formula	symmetry	theory	remark	result
PdGe on AlN(10-10)	-	ML-r2SCAN with HSE06 band edges	this method failed a lab check	barrier height ΦBn 2.91 eV
cubic GeTe(111) with a rhombohedral Sb2Te2Se(0001) overlayer	-	ML-r2SCAN+rVV10 with HSE06 band edges	-	VBM of Sb2Te2Se relative to GeTe -0.55 eV
trigonal K2AgRhBr6	#164	ML-r2SCAN+rVV10	-	average electron effective mass 1.01 m_0
a-Se44Ge41Mg15	-	ML-r2SCAN with HSE06's shift	a learned potential made the glass; this method failed a lab check	estimated Tauc optical gap 1.04 eV